BaAl2Ge2O8 in C2/c / ML-DFT-r2SCAN / band gap pressure coefficient: 49 meV/GPa
Ba3MgO4 in Pm-3m / ML-DFT-r2SCAN / band gap pressure coefficient: -19 meV/GPa
K2TiHf6O15 in P-1 / ML-DFT-r2SCAN / band gap pressure coefficient: 14 meV/GPa
SrV3ClO5F6 in #41 / ML-r²SCAN+U / band gap pressure coefficient: -21 meV/GPa
InVSbO6 in P42nm / ML-r²SCAN+U / band gap pressure coefficient: 2 meV/GPa
P16H18N4Na2O12V2 in #2 / ML-r²SCAN+rVV10 / band gap pressure coefficient: -47 meV/GPa
Ba2CaWN4 in #70 / ML-DFT-r2SCAN / band gap pressure coefficient: 15 meV/GPa
Ba4Ho2Sc3As2O17 in #85 / ML-DFT-r2SCAN (remark: 4f levels left out) / band gap pressure coefficient: 12 meV/GPa
Li4Be3(PO4)3Cl sodalite / ML-DFT-r2SCAN / band gap pressure coefficient: 81 meV/GPa
Ge12H8MnN2O4 in #15 / ML-r²SCAN+rVV10 / band gap pressure coefficient: -125 meV/GPa
Mn3Fe2P12S8O30 in #129 / ML-r²SCAN+U / band gap pressure coefficient: -31 meV/GPa
Ca6H12ClCuLuO5 in #9 / ML-r²SCAN+rVV10 / band gap pressure coefficient: 3 meV/GPa
LaAsO4 in #74 / ML-r²SCAN+U / band gap pressure coefficient: 37 meV/GPa
Li4CaCu2O5 in #143 / ML-DFT-r2SCAN / band gap pressure coefficient: 2 meV/GPa
CoV2Te2O10 in P-1 / ML-r²SCAN+U / band gap pressure coefficient: -31 meV/GPa
La2TbTiO6 in P-62m / ML-r²SCAN+U (remark: 4f levels left out) / band gap pressure coefficient: -7 meV/GPa
K3B2Au3S17 in #4 / ML-DFT-r2SCAN / band gap pressure coefficient: -55 meV/GPa
GaNbO4 in #30 / ML-DFT-r2SCAN / band gap pressure coefficient: 7 meV/GPa
CH3CsN2O in Cmcm / ML-r²SCAN+rVV10 / band gap pressure coefficient: 138 meV/GPa
VW2Se2Te4 in #156 / ML-r²SCAN+rVV10 / band gap pressure coefficient: 0 meV/GPa
Ba2Bi2O2S3 in C2/m / ML-DFT-r2SCAN / band gap pressure coefficient: -26 meV/GPa
Pb3CaTe2O8 in P-3m1 / ML-r²SCAN+U / band gap pressure coefficient: -46 meV/GPa
FrH3Si5O3Se in #166 / ML-DFT-r2SCAN / band gap pressure coefficient: -56 meV/GPa
Rb2K4Co2O5 in P42/mnm / ML-r²SCAN+U / band gap pressure coefficient: 89 meV/GPa